Calculated results with some random noise added

| Formula | Space group | System | Functional | Remark | Result |
|---|---|---|---|---|---|
| 4H-silicon carbide | - | (As_Si + O_C) complex | approximate DFT-HSE06 | - | binding energy of the complex (As_Si^1+ + O_C^2+ -> (As_Si–O_C)^3+, positive = bound) -1.98 eV |
| beta-Ga2O3 | C2/m | Be on Ga's site next to C on O's site | approximate DFT-HSE06 | Be_Ga–C_O(+5) has rearranged away from the named sites; Be_Ga–C_O(+5) may not be converged | E(3+/5+) - E_VBM 2 eV |
| BN | P63/mmc | Au migration by the interstitial mechanism, hexagonal, charge +1 | approximate DFT-r2SCAN | - | energy barrier for migration within the (0 0 1) plane 0.21 eV |
| tetragonal zirconia | - | migration of the F_O–V_O pair, 1+ charge state | approximate DFT-r2SCAN | At the highest saddle the closed shell isn't the lowest electronic state | energy barrier for migration within the (0 0 1) plane 1.95 eV |